Estimated by a model fitted to DFT

We ran surrogate r2SCAN+rVV10 on the WO3(001)/Al(001) interface (remark: this method failed a lab check: a work of adhesion's change between two substrates) and found that its work of separation W_sep is 1.49 J m⁻².
When P4/mbm Nb3Si2(100) on P4/mmm TiAl(101) is calculated with surrogate r2SCAN+rVV10, the work of separation W_sep is 3.58 J m⁻².
We ran surrogate r2SCAN+rVV10 on cubic NaBr(110) deposited on tetragonal Bi2O2Te(103) and found that its work of separation W_sep is 0.4 J m⁻².
We ran surrogate r2SCAN+rVV10 on P63/mcm Y5Ge3(0001) on Fd-3m LiGa(111) and found that its work of separation W_sep is 1.66 J m⁻².
When Im-3m Ra(110) on P42/mnm ZnF2(100) is calculated with surrogate r2SCAN+rVV10 (remark: this method failed a lab check: work of separation), the work of separation W_sep is 1.57 J m⁻².
We ran surrogate r2SCAN+rVV10 on fcc Al(100) deposited on rhombohedral RbYS2(10-14) (remark: this method failed a lab check: work of separation) and found that its work of separation W_sep is 0.44 J m⁻².
We ran surrogate r2SCAN+rVV10 on P63/mmc V2AlC(0001) on P4/mmm K2PtCl4(001) (remark: this method failed a lab check: work of separation) and found that its work of separation W_sep is 0.31 J m⁻².
When I4/mmm Pt2Si(112) on Fm-3m HgF2(110) is calculated with surrogate r2SCAN+rVV10 (remark: this method failed a lab check: work of separation), the work of separation W_sep is 2.25 J m⁻².
We ran surrogate r2SCAN+rVV10 on B2 TiRe(100) deposited on cubic SrO(100) (remark: this method failed a lab check: work of separation) and found that its work of separation W_sep is 1.27 J m⁻².
When cubic CsAu(110) deposited on layered antiperovskite Na4OI2(001) is calculated with surrogate r2SCAN+rVV10, the work of separation W_sep is 0.22 J m⁻².
We ran surrogate r2SCAN+rVV10 on cubic Co2MnSi(211) deposited on body-centered tetragonal In(101) and found that its work of separation W_sep is 2.35 J m⁻².
We ran surrogate r2SCAN+rVV10 on TiO2(112) [I41/amd] deposited on tetragonal BiOBr(001) and found that its work of separation W_sep is 0.32 J m⁻².
We ran surrogate r2SCAN+rVV10 on cubic NdSe(100) deposited on monoclinic BaBiO3(10-1) (remark: this method failed a lab check: work of separation) and found that its work of separation W_sep is 2.78 J m⁻².
When antifluorite K2Te(111) deposited on cubic CaS(100) is calculated with surrogate r2SCAN+rVV10, the work of separation W_sep is 0.23 J m⁻².
When I41/amd Sn(100) on R-3 SbI3(0001) is calculated with surrogate r2SCAN+rVV10 (remark: this method failed a lab check: work of separation), the work of separation W_sep is 0.32 J m⁻².
We ran surrogate r2SCAN+rVV10 on hexagonal Dy(0001) deposited on trigonal CaZn2As2(10-11) (remark: this method failed a lab check: work of separation) and found that its work of separation W_sep is 1.68 J m⁻².
We ran surrogate r2SCAN+rVV10 on Pm-3m Fe4N(111) on P63/mmc Zr(0001) and found that its work of separation W_sep is 4.48 J m⁻².
We ran surrogate r2SCAN+rVV10 on Im-3m Nb(110) on Fd-3m HfMo2(100) and found that its work of separation W_sep is 4.44 J m⁻².
We ran surrogate r2SCAN+rVV10 on tetragonal SrAu2O4(110) deposited on antifluorite K2S(111) and found that its work of separation W_sep is 1.28 J m⁻².
When Pm-3m SmRh(100) on Pm-3m ScAl3(111) is calculated with surrogate r2SCAN+rVV10, the work of separation W_sep is 3.79 J m⁻².
We ran surrogate r2SCAN+rVV10 on R-3m Sb2Te2Se(0001) on R-3 MgPdF6(0001) and found that its work of separation W_sep is 0.64 J m⁻².
When tetragonal V8N(100) deposited on cubic LuNiSb(110) is calculated with surrogate r2SCAN+rVV10 (remark: this method failed a lab check: work of separation), the work of separation W_sep is 3.63 J m⁻².
When rutile IrO2(100) deposited on tetragonal Cs2HgO2(101) is calculated with surrogate r2SCAN+rVV10 (remark: this method failed a lab check: work of separation), the work of separation W_sep is 0.58 J m⁻².
We ran surrogate r2SCAN+rVV10 on rhombohedral SrCN2(01-12) deposited on cubic CdTe(110) and found that its work of separation W_sep is 0.36 J m⁻².
We ran surrogate r2SCAN+rVV10 on I-42d CuAlS2(101) on Pnnm InS(101) and found that its work of separation W_sep is 0.51 J m⁻².
We ran surrogate r2SCAN+rVV10 on the Sr-terminated SrMoO3(001)/Ti(0001) interface (remark: this method has passed no lab check, and failed one on pairs that react) and found that its work of separation W_sep is 1.92 J m⁻².
When B2 PrMg(100) deposited on cubic YMg(110) is calculated with surrogate r2SCAN+rVV10, the work of separation W_sep is 1.6 J m⁻².
We ran surrogate r2SCAN+rVV10 on Fm-3m Pb(100) on P4/nmm TaMoN(001) and found that its work of separation W_sep is 1.13 J m⁻².
When tetragonal TaMoN(001) deposited on L12 NbRh3(111) is calculated with surrogate r2SCAN+rVV10, the work of separation W_sep is 2.7 J m⁻².
When orthorhombic Ru4Si3(001) deposited on cubic TiN(100) is calculated with surrogate r2SCAN+rVV10, the work of separation W_sep is 2.2 J m⁻².
We ran surrogate r2SCAN+rVV10 on tetragonal Mn2Au(001) deposited on orthorhombic Ag2BaSnS4(001) (remark: this method failed a lab check: work of separation) and found that its work of separation W_sep is 1.87 J m⁻².
When hexagonal Ni3N(0001) deposited on chalcopyrite MgGeP2(110) is calculated with surrogate r2SCAN+rVV10 (remark: this method failed a lab check: work of separation), the work of separation W_sep is 2.88 J m⁻².